Machine-learning estimates, not calculations

| compound | functional | remark | result |
|---|---|---|---|
| rhombohedral barium titanate (11-20) deposited on potassium sulfate (100) | ML-r2SCAN+rVV10 | - | work of separation (WoS) 0.51 J m⁻² |
| Pm-3m CsPbCl3(100) on P-43m Cu3TaSe4(100) | ML-r2SCAN+rVV10 | - | work of separation (WoS) 0.57 J m⁻² |
| potassium(110) on top of lanthanum oxybromide (001) (matlockite type) | ML-r2SCAN+rVV10 | this method failed a lab check: a work of adhesion's change between two substrates | interfacial cleavage energy 0.35 J m⁻² |
| titanium aluminide (110) deposited on barium telluride (100) | ML-r2SCAN+rVV10 | this method failed a lab check: work of separation | work of separation (WoS) 0.75 J m⁻² |
| TaRu(101) deposited on lutetium orthovanadate (100) | ML-r2SCAN+rVV10 | this method failed a lab check: work of separation | work of separation (WoS) 1.82 J m⁻² |
| lithium(111) deposited on potassium(111) | ML-r2SCAN+rVV10 | - | work of separation (WoS) 0.41 J m⁻² |
| Ti5Al2C3(0001) deposited on CaAg(001) | ML-r2SCAN+rVV10 | - | work of separation (WoS) 2.2 J m⁻² |
| Pnma MoO3(100) on I222 Ag2BaSnS4(100) | ML-r2SCAN+rVV10 | - | work of separation (WoS) 0.32 J m⁻² |
| lanthanum yttrium oxide (001) deposited on lanthanum fluorosulfide (001) | ML-r2SCAN+rVV10 | - | work of separation (WoS) 0.84 J m⁻² |
| Sr3SnO(100) deposited on dinickel boride (110) | ML-r2SCAN+rVV10 | - | work of separation (WoS) 2.52 J m⁻² |
| Cmcm Nb2B3(010) on P-62m SrAs(10-10) | ML-r2SCAN+rVV10 | this method failed a lab check: work of separation | work of separation (WoS) 1.96 J m⁻² |
| Co2FeSi(110) deposited on LaRh(001) | ML-r2SCAN+rVV10 | - | work of separation (WoS) 2.98 J m⁻² |
| YRh2(100) deposited on β-W(110) | ML-r2SCAN+rVV10 | - | work of separation (WoS) 4.49 J m⁻² |
| PZT 50/50 (100) [perovskite (110)] deposited on magnesium aluminate (110) | ML-r2SCAN+rVV10 | - | work of separation (WoS) 2.89 J m⁻² |
| bcc tungsten(111) deposited on cubic zinc sulfide (100) | ML-r2SCAN+rVV10 | this method failed a lab check: work of separation | work of separation (WoS) 2.25 J m⁻² |
| LaMg3(111) deposited on RbLuO2(0001) | ML-r2SCAN+rVV10 | this method failed a lab check: work of separation | work of separation (WoS) 0.24 J m⁻² |
| LaZn(110) deposited on calcium scandate (001) | ML-r2SCAN+rVV10 | this method failed a lab check: work of separation | work of separation (WoS) 1.42 J m⁻² |
| Fm-3m TaC(100) on P4/mmm MnPt(001) | ML-r2SCAN+rVV10 | - | work of separation (WoS) 2.9 J m⁻² |
| molybdenum disilicide (110) deposited on Bi2In4S9(001) | ML-r2SCAN+rVV10 | this method failed a lab check: work of separation | work of separation (WoS) 1.36 J m⁻² |
| nickel nitride (0001) deposited on SmSF(001) | ML-r2SCAN+rVV10 | this method failed a lab check: work of separation | work of separation (WoS) 1.98 J m⁻² |
| CuZn(110) on Ti-ended Ti2SC(0001) (211 MAX structure) | ML-r2SCAN+rVV10 | this method has passed no lab check, and failed one on pairs that react | interfacial cleavage energy 3.76 J m⁻² |
| Fd-3m Ge(111) on P-3m1 SrMg2As2(10-11) | ML-r2SCAN+rVV10 | - | work of separation (WoS) 0.89 J m⁻² |
| Pm-3m SrTl(110) on P3121 BaZnO2(01-12) | ML-r2SCAN+rVV10 | this method failed a lab check: work of separation | work of separation (WoS) 1.42 J m⁻² |
| BaMoO3(110) deposited on cadmium oxide (100) | ML-r2SCAN+rVV10 | this method failed a lab check: work of separation | work of separation (WoS) 1.69 J m⁻² |